Estimates, from a fitted model

For each compound: ML-estimated lattice constant c [Å]; ML-estimated thermal conductivity κ [W/(m K)]; ML-estimated Debye θ [K]; ML-estimated average volume per atom [Å³]; ML-estimated heat of formation [eV/atom]
HoNb6Ru6 [I4/mmm, tetragonal] is 11.8 16.9 321 16.5 -0.28
Ta2C3O [P63/mmc, hexagonal] is 8.6 20.5 528 10.4 -0.88
Nb0.91Hf0.09As [I41md, tetragonal] is 12.1 5.7 435 17.5 -0.77
Tb2Rh0.225Ni0.675Si2.94 [P6/mmm, hexagonal] is 5.0 11.2 411 18.7 -0.89
Ca3Zn2Fe2As4 [P-3m1, trigonal] is 10.7 2.14 275 20 -0.77
SrLa2In2O7 [P42/mnm, tetragonal] is 14.1 2.12 409 14.7 -2.90
DyGaAu [P-62m, hexagonal] is 3.96 13.7 257 20 -0.82
Na0.4Cs0.6TlO2 [R-3m, rhombohedral] is 20.6 1.55 236 16.5 -1.17
Ba3FeNbO7 [I4/mmm, tetragonal] is 15.8 1.53 371 15.0 -2.91
TlErO2 [R-3m, rhombohedral] is 21.5 1.91 253 16.6 -2.64
F6MgNaSr [P-31c] is 9.5 2.89 381 13.4 -3.66
Sn2NiRu2 [I41/amd, tetragonal] is 8.8 9.5 281 16.4 -0.13
Fe2P2Ho [I4/mmm] is 9.2 13.3 408 14.1 -0.97
Cr4FeAgS8 [I-4m2] is 12.4 2.23 334 18.1 -0.78
ZnCd2 [R-3m] is 9.4 87 230 19.6 0.00
NaAlSmF6 [P6322, hexagonal] is 8.4 2.21 374 13.9 -3.82